Values estimated by a neural network:

When Fe7Si4Sn4Rh in Pm is calculated with ML-DFT (PBEsol), the predicted band gap is 0.0 eV. We ran ML-r2SCAN meta-GGA on CaMg14Si in Amm2 and found that its predicted band gap is 0.0 eV. When BaCaMnZn2As2O2 in I4mm is calculated with ML-r2SCAN meta-GGA, the predicted band gap is 0.3 eV. When U2ZrO4Cl8 in P-1 is calculated with ML-r2SCAN meta-GGA, the predicted band gap is 1.9 eV.